Estimates for ideal, clean interfaces

1. I41/amd ScVO4(110) on C2/c LaNbO4(010): estimated r2SCAN+rVV10 work of separation per unit area 1.05 J/m2
2. tetragonal Ta2Si (112) on top of hexagonal MoP (0001): estimated r2SCAN+rVV10 work of separation per unit area 5.24 J/m2
3. cubic Ba2MgWO6 (100) on top of cubic KZnF3 (100): estimated r2SCAN+rVV10 work of separation per unit area 2.15 J/m2
4. P63/mmc Re(0001) on Pm-3n Mo3Ge(111): estimated r2SCAN+rVV10 work of separation per unit area 4.78 J/m2
5. orthorhombic Ag3Sn (001) on top of cubic Pb (111): estimated r2SCAN+rVV10 work of separation per unit area 1.27 J/m2
6. cubic ZrB12 (100) on top of hexagonal Tc (10-10): estimated r2SCAN+rVV10 work of separation per unit area 4.65 J/m2
7. hexagonal YB2 (10-10) on top of hexagonal PrBr3 (10-11): estimated r2SCAN+rVV10 (remark: this method failed a lab check: work of separation) work of separation per unit area 1.2 J/m2
8. tetragonal NbIr (100) on top of tetragonal SrGa4 (101): estimated r2SCAN+rVV10 work of separation per unit area 3.46 J/m2
9. I4/mmm TiAl3(112) on P2/c GdTaO4(001): estimated r2SCAN+rVV10 (remark: this method failed a lab check: work of separation) work of separation per unit area 1.6 J/m2
10. orthorhombic NaMgF3 (101) on top of orthorhombic Rh2O3 (100): estimated r2SCAN+rVV10 work of separation per unit area 1.68 J/m2
11. film of Ce (111) on Y-ended YB2 (0001): estimated r2SCAN+rVV10 (remark: this method has passed no lab check, and failed one on pairs that react) interface separation energy 1.79 J/m2
12. film of Ca (001) on Sr-ended SrHfO3 (010): estimated r2SCAN+rVV10 (remark: this method failed a lab check: a work of adhesion's change between two substrates) interface separation energy 0.62 J/m2
13. cubic TbHg (111) on top of cubic YbHg (111): estimated r2SCAN+rVV10 work of separation per unit area 2.57 J/m2
14. tetragonal Cu2ZnGeS4 (001) on top of cubic BeSe (110): estimated r2SCAN+rVV10 work of separation per unit area 0.33 J/m2
15. C2/m Pt3Si(11-1) on P63/mmc Co(0001): estimated r2SCAN+rVV10 work of separation per unit area 3.82 J/m2
16. cubic Cu3Au (111) on top of tetragonal Hf3Te2 (001): estimated r2SCAN+rVV10 work of separation per unit area 0.74 J/m2
17. film of Cd (0001) on Sb2O3 (100): estimated r2SCAN+rVV10 (remark: this method failed a lab check: a work of adhesion's change between two substrates) interface separation energy 0.19 J/m2
18. film of Nb (110) on WC-ended W2C (110): estimated r2SCAN+rVV10 (remark: this method has passed no lab check, and failed one on pairs that react) interface separation energy 4.92 J/m2
19. Pt(001) on BaO-ended BaSnO3(001) (cubic perovskite structure): estimated r2SCAN+rVV10 (remark: this method failed a lab check: a work of adhesion's change between two substrates) interface separation energy 1.2 J/m2
20. Fd-3m Bi2Ru2O7(111) on C2/m In2Si2O7(010): estimated r2SCAN+rVV10 (remark: this method failed a lab check: work of separation) work of separation per unit area 1.59 J/m2
21. tetragonal TaMoN (001) on top of orthorhombic Cu2HgSiS4 (010): estimated r2SCAN+rVV10 (remark: this method failed a lab check: work of separation) work of separation per unit area 1.15 J/m2
22. P-4m2 AlInAs2(001) [zincblende (100)] on Fd-3m MgAl2O4(100): estimated r2SCAN+rVV10 work of separation per unit area 1.32 J/m2
23. I-42d CuInTe2(110) on Aea2 Si2CN4(100): estimated r2SCAN+rVV10 work of separation per unit area 0.51 J/m2
24. tetragonal ZrSiS (001) on top of cubic LaRh2 (111): estimated r2SCAN+rVV10 work of separation per unit area 1.78 J/m2
25. cubic NbC (100) on top of tetragonal Mo5Si3 (101): estimated r2SCAN+rVV10 work of separation per unit area 2.71 J/m2
26. P4/mmm Sr2Nb5O9(001) on P-3m1 CaMg2N2(0001): estimated r2SCAN+rVV10 (remark: this method failed a lab check: work of separation) work of separation per unit area 1.65 J/m2
27. cubic ZrN (100) on top of tetragonal HgI2 (001): estimated r2SCAN+rVV10 (remark: this method failed a lab check: work of separation) work of separation per unit area 0.89 J/m2
28. hexagonal MoN (10-10) on top of cubic Co3O4 (100): estimated r2SCAN+rVV10 (remark: this method failed a lab check: work of separation) work of separation per unit area 3.51 J/m2
29. P63/mmc Be(10-11) on Fd-3m Pd13Te3(100): estimated r2SCAN+rVV10 work of separation per unit area 3.66 J/m2
30. P-6m2 TaN(10-11) on P63/mcm Zr5Si3(10-10): estimated r2SCAN+rVV10 work of separation per unit area 3.78 J/m2
31. orthorhombic NiGe (011) on top of orthorhombic AlInN2 (010) [wurtzite (10-10)]: estimated r2SCAN+rVV10 (remark: this method failed a lab check: work of separation) work of separation per unit area 2.67 J/m2
32. orthorhombic Sr3Sn2O7 (100) on top of cubic Cu3TaSe4 (100): estimated r2SCAN+rVV10 work of separation per unit area 0.92 J/m2